Rough figures, taken from calculations and perturbed at random.

Method: approximate HSE06; property: binding energy (Fermi energy at the conduction band edge, energy released on pairing); structure: an As atom occupying a Si lattice site paired with a F atom occupying a C lattice site in 4H-SiC; value: 2.22 eV.
For substitutional Sn on Ge or Si sites at the Ge/Si(110) interface (at a coverage of 1.59 × 10¹⁴ atoms cm⁻²), approximate HSE06 gives the change in the band-edge discontinuities (Ge side minus Si side) as 0.0 eV.
We report the approximate r2SCAN+rVV10 with HSE06 band edges conduction-band offset (top layer minus the bottom layer) for BN on MgBr2 as about 0.96 eV.
Density functional theory with approximate r2SCAN+rVV10 with HSE06 band edges puts the valence-band offset (film minus the substrate) for the monoclinic Al2O3(100)/SiGe(110) heterojunction at -3.7 eV.
For yttrium in gold at 900 K, approximate r²SCAN gives the minimum segregation energy as -0.33 eV.
We report the approximate PBE0 binding energy ((C_O-Si_Hf) (q = +6) formed from C_O (q = +6) + Si_Hf (q = 0), energy released on pairing) for a C atom occupying an O lattice site paired with a Si atom occupying a Hf lattice site in o-HfO2 (Pca21) (remark: the host may rearrange around C_O–Si_Hf(+6); C_O–Si_Hf(+6) may not be converged; the host may rearrange around C_O(+6); C_O(+6) may not be converged) as 2.12 eV.
For a vacancy of O next to a vacancy of O in alpha-Al2O3 (R-3c), the approximate r²SCAN binding energy ((V_O-V_O) (q = +2) formed from V_O (q = +1) + V_O (q = +1), energy released on pairing) is about 0.43 eV.
If approximate HSE06 is used for Ca on Hf's site next to S on O's site in monoclinic HfO2 (P21/c) (remark: Ca_Hf–S_O(+4) may not be converged), the resulting metastable (+5/+4) defect level above the top of the valence band is about -0.22 eV.
For F on O's site next to N on O's site in rutile SnO2 (P42/mnm), approximate HSE06 gives the binding energy ((F_O-N_O) (q = 0) formed from F_O (q = +1) + N_O (q = -1), energy released on pairing) as 0.65 eV.
Within approximate r²SCAN, the binding energy ((Ca_Hf-V_O) (q = 0) formed from Ca_Hf (q = -2) + V_O (q = +2), energy released on pairing) for a Ca atom occupying a Hf lattice site paired with an O vacancy in monoclinic HfO2 (P21/c) comes to 2.04 eV.
Within the approximate HSE06 approximation, the energy difference ΔE for Si-site substitution in the first Si atomic layer, measured from the main interface site for S in place of Ge or Si at the interface of Si0.5Ge0.5 on Si(001) (1.69×10¹⁴ per cm²) (remark: the alloy is an ordered stand-in) takes the value about 0.0 eV.
Note on the Hg0.0625Mg0.9375S/ZnSe0.9375Te0.0625 interface on GaAs(001): valence-band offset (first layer minus the second layer) with approximate HSE06 + SOC is -1.48 eV.
At the approximate r²SCAN level, the barrier to migration along the (0 0 1) plane for Ni hopping between interstitial positions in rhombohedral LiTaO3 (neutral charge state) is 0.26 eV.
According to approximate r2SCAN+rVV10 with HSE06 band edges, the conduction-band offset (top layer minus the bottom layer) for 1L-PtSSe/1L-MoSTe equals -0.45 eV.
In the approximate HSE06 description of As- or P-site N at the In0.5Al0.5As-on-InP(001) interface (at a coverage of 1.43 × 10¹⁴ atoms cm⁻²), the segregation energy E_seg from the In0.5Al0.5As interior is 0.30 eV.
